Machine-learning estimates for real and hypothetical materials.

[ML-r2SCAN with hybrid band edges] a-Sn0.8B0.2O1.38N0.35/single-layer WSe2 heterojunction (remark: a learned potential made the glass; this method failed a lab check): conduction band discontinuity (Sn0.8B0.2O1.38N0.35 relative to WSe2) = -0.66 eV
[ML-r2SCAN with hybrid band edges] amorphous Dy0.6Ta0.4O1.38N0.35 on GaN (remark: a learned potential made the glass; this method failed a lab check; 4f levels left out): conduction band discontinuity (Dy0.6Ta0.4O1.38N0.35 relative to GaN) = 1.22 eV
[ML-r2SCAN with hybrid band edges] a-B0.7Si0.3ON0.43/Ga2AsP heterojunction (remark: a learned potential made the glass; this method failed a lab check): conduction band discontinuity (B0.7Si0.3O1N0.43 relative to Ga2AsP) = 3.54 eV
[ML-r2SCAN with hybrid band edges] a-Al0.8Nd0.2O1.5/4H-SiC heterojunction (remark: a learned potential made the glass; this method failed a lab check; 4f levels left out): conduction band discontinuity (Al0.8Nd0.2O1.5 relative to 4H-SiC) = 0.97 eV
[ML-r2SCAN with hybrid band edges] a-Pb0.6Y0.4O1.8/SiGe3 heterojunction (remark: a learned potential made the glass; this method failed a lab check): conduction band discontinuity (Pb0.6Y0.4O1.8 relative to SiGe3) = 0.74 eV
[ML-r2SCAN with hybrid band edges] a-Er0.6Zr0.4O1.7/3C-SiC heterojunction (remark: a learned potential made the glass; this method failed a lab check; 4f levels left out): conduction band discontinuity (Er0.6Zr0.4O1.7 relative to 3C-SiC) = 2.66 eV
[ML-r2SCAN with hybrid band edges] amorphous Hf0.8Sm0.2O1.9 on InP (remark: a learned potential made the glass; this method failed a lab check; 4f levels left out): conduction band discontinuity (Hf0.8Sm0.2O1.9 relative to InP) = 2.62 eV
[ML-r2SCAN with hybrid band edges] a-Al0.5Ba0.5O1.07N0.12/4H-SiC heterojunction (remark: a learned potential made the glass; this method failed a lab check): conduction band discontinuity (Al0.5Ba0.5O1.07N0.12 relative to 4H-SiC) = 0.47 eV
[ML-r2SCAN with hybrid band edges] amorphous In0.7Ga0.3O1.5 on monolayer MoS2 (remark: a learned potential made the glass; this method failed a lab check): conduction band discontinuity (In0.7Ga0.3O1.5 relative to MoS2) = -0.68 eV
[ML-r2SCAN with hybrid band edges] a-Nb2Hf2O9/GaN heterojunction (remark: a learned potential made the glass; this method failed a lab check): conduction band discontinuity (Nb2Hf2O9 relative to GaN) = 1.05 eV
[ML-r2SCAN with hybrid band edges] a-Au0.8Hf0.2O1.37N0.15/GaN heterojunction (remark: a learned potential made the glass; this method failed a lab check): conduction band discontinuity (Au0.8Hf0.2O1.37N0.15 relative to GaN) = 0.44 eV
[ML-r2SCAN with hybrid band edges] a-Ca2Sc2O5/Si heterojunction (remark: a learned potential made the glass; this method failed a lab check): conduction band discontinuity (Ca2Sc2O5 relative to Si) = 1.57 eV